Machine-learning estimates, not calculations

When the NbAs2(001) (C2/m)/MgPdF6(01-12) (R-3) interface is calculated with ML-r2SCAN+rVV10 (remark: this method failed a lab check: work of separation), the interface separation energy is 4.68 J m-2.
We ran ML-r2SCAN+rVV10 on P63/mmc Ti3AlC2(0001) on P312 SrGeTeO6(11-20) (remark: this method failed a lab check: work of separation) and found that its interface separation energy is 5.38 J m-2.
We ran ML-r2SCAN+rVV10 on the K3Sb(0001) (P63/mmc)/MgTe2(100) (Pa-3) interface and found that its interface separation energy is 0.66 J m-2.
We ran ML-r2SCAN+rVV10 on the Ta3B2(100) (P4/mbm)/Ge(100) (Fd-3m) interface (remark: this method failed a lab check: work of separation) and found that its interface separation energy is 2.97 J m-2.
We ran ML-r2SCAN+rVV10 on P-3m1 ZrS2(0001) on R-3 MgPSe3(0001) and found that its interface separation energy is 0.28 J m-2.
When the V3B2(110) (P4/mbm)/Ti2GaN(0001) (P63/mmc) interface is calculated with ML-r2SCAN+rVV10, the interface separation energy is 5.76 J m-2.
We ran ML-r2SCAN+rVV10 on the Mo(111) (Im-3m)/C(111) (Fd-3m) interface (remark: this method failed a lab check: work of separation) and found that its interface separation energy is 5.65 J m-2.
We ran ML-r2SCAN+rVV10 on the TiB2(10-12) (P6/mmm)/Lu(10-10) (P63/mmc) interface and found that its interface separation energy is 4.38 J m-2.
We ran ML-r2SCAN+rVV10 on the CaSb2O6(11-20) (P-31m)/InF3(0001) (R-3c) interface and found that its interface separation energy is 1.02 J m-2.
We ran ML-r2SCAN+rVV10 on the Fe(110) (Im-3m)/Ca4As2O(101) (I4/mmm) interface (remark: this method failed a lab check: work of separation) and found that its interface separation energy is 1.68 J m-2.
When a Ti(0001)/Ta-terminated 211 MAX-structured Ta2AlC(0001) stack is calculated with ML-r2SCAN+rVV10 (remark: this method has passed no lab check, and failed one on pairs that react), the work of interfacial separation per unit area is 5.05 J m-2.
We ran ML-r2SCAN+rVV10 on the Mg3Sb2(01-11) (P-3m1)/SrAgP(10-10) (P63/mmc) interface and found that its interface separation energy is 1.32 J m-2.
When the Ni3S2(21-31) (R32)/Cr(100) (Im-3m) interface is calculated with ML-r2SCAN+rVV10, the interface separation energy is 3.09 J m-2.
When the Ta(100) (Im-3m)/TlI(010) (Cmcm) interface is calculated with ML-r2SCAN+rVV10 (remark: this method failed a lab check: work of separation), the interface separation energy is 1.21 J m-2.
We ran ML-r2SCAN+rVV10 on the Mo3Te4(10-11) (R-3)/Mo3Ga(100) (Pm-3n) interface and found that its interface separation energy is 2.48 J m-2.
When the TaIr3(100) (Pm-3m)/ErMg(100) (Pm-3m) interface is calculated with ML-r2SCAN+rVV10, the interface separation energy is 4.73 J m-2.